All values below are estimates from a machine-learned model of what the named method would give, not calculations or measurements. Some random noise has been added.

In ML-estimated HSE06, the binding energy (drop in energy from two distant neutral defects to one neutral pair) associated with Si (Fd-3m) with the Be_Si substitutional defect sitting right next to the Na-on-Si substitution is about 2.2 eV.
ML-estimated r2SCAN+rVV10 puts the relaxed adhesion energy (work per area to split the interface, minimized over which surface keeps the impurity) for NbO(110) (niobium monoxide structure) covered first with P impurities at 1.3e15 cm⁻² and then with W(110) (remark: this method has passed no lab check, and failed one on pairs that react) at about 2.69 J/m².
Next is the ZrNi2Si2 (relaxed from COD 1530965)/Si(001) heterointerface hosting one Zn atom in place of a host Si atom (remark: an idealized interface), where ML-estimated r2SCAN puts the interfacial dopant segregation energy at -1.81 eV.
Entry for a dopant-vacancy complex of composition SP2V in germanium (remark: all defects neutral): ML-estimated HSE06 cumulative binding energy = 5.2 eV.
For the segregation energy (energy change on moving the dopant from inside the semiconductor to its most stable interface site) for S at an interstitial site at the PdSi/Si(110) interface (remark: an idealized interface), the ML-estimated r2SCAN value is -2.51 eV.
The best-site segregation energy (interface minus semiconductor interior) for a single Te atom replacing Si located at the SiGe(110)/Hf2Au boundary (remark: an idealized interface), according to ML-estimated r2SCAN, is -2.7 eV.
ML-estimated r2SCAN segregation energy (minimum dopant energy over interface sites minus its energy within the semiconductor) for interstitial Ta at the boundary between Si(001) and a film of La (remark: an idealized interface): -1.82 eV.
